Estimates from a network trained on simulations (not first-principles results)

With ML-r²SCAN, we obtain for the (105) surface of NbZn3 (space group I4/mmm) a surface energy of 1.99 J/m².
Calculations on the rhombohedral PtCoO2(0001)/tetragonal AlInP2(100) [zincblende (110)] interface, fit 2 with ML-r²SCAN+rVV10 with HSE06 band edges (remark: this method failed a lab check) yield an electron barrier of 1.09 eV.
With ML-r²SCAN+U, we obtain for Ni2Sc2MgY2O11 (space group C2) a shear modulus of 79 GPa.
With ML-DD-RSH-CAM, we obtain for H at an interstitial site (H_i) in PdRb2F6 (space group Fm-3m) (remark: further charges may be stable) a transition level above valence band (+1/0) of 4.50 eV.